Rough figures, taken from calculations and perturbed at random.

For a system consisting of the magnesium-fluorine pair (MgTi–FO) in anatase TiO2, the approximate HSE06 metastable transition level below conduction band (0/-1) is 2.58 eV.
When the oxygen-carbon pair (O_i–C_Si) in alpha-quartz SiO2 (remark: C_Si–O_i(-2) is lower with its parts further apart) is treated with approximate HSE06, the metastable transition level below conduction band (-1/-2) is about 3.50 eV.
Going by approximate HSE06, the metastable transition level below conduction band (-3/-4) for a zirconium-site vacancy (VZr) in ZrSiO4 (I41/amd) (remark: v_Zr(-4) may not be converged) should be about 4.7 eV.
Using approximate HSE06, we find that the metastable transition level below conduction band (-1/-2) for the scandium-scandium pair (ScZr–ScZr) in monoclinic ZrO2 is 4.56 eV.
The short answer is that the approximate HSE06 metastable transition level below conduction band (+4/+3) for the sulfur-aluminum pair (SO–AlGa) in beta-Ga2O3 (remark: the host may rearrange around Al_Ga–S_O(+4)) is about 2.3 eV.
Modelling the vacancy-fluorine pair (VIn–FO) in bixbyite In2O3 (Ia-3) with approximate HSE06, one finds that the metastable transition level below conduction band (-1/-2) is 1.32 eV.
Applied to Al on C's site next to P on C's site in C (Fd-3m), approximate HSE06 gives the metastable transition level below conduction band (-1/-2) as about 0.84 eV.
For the carbon-carbon pair (CN–CN) in wurtzite GaN, we find the approximate HSE06 metastable transition level below conduction band (+3/+2) to be 2.55 eV.
The approximate HSE06 metastable transition level below conduction band (0/-1) for the sulfur-magnesium pair (SO–MgGa) in beta-Ga2O3 (C2/m) is 2.7 eV.
